Calculated results with some random noise added

[approximate r2SCAN] SiC, Te(Si) diffusing via V(Si), q = 0, 3C (remark: r2SCAN's barrier changed by +0.47 eV from the smaller supercell to the larger, so it may not be converged in the cell's size; The program warned of excitonic_instability at the lowest form or on the highest hop, so an electronic state may not be the lowest; At the highest saddle the closed shell isn't the lowest electronic state): migration barrier (in all three dimensions) = 5.72 eV
[approximate HSE06] zinc-blende ZnTe, Ni on interstitial sites, q = 0: migration enthalpy (in all three dimensions) = 0.95 eV
[approximate r2SCAN] MgO (Fm-3m), Cl(O) diffusing via V(O) [+3], rock-salt: hopping barrier for long-range diffusion (in all three dimensions) = 2.08 eV
[approximate r2SCAN] BN (F-43m), interstitial Mo carrying total charge +2, zinc-blende: hopping barrier for long-range diffusion (in all three dimensions) = 1.75 eV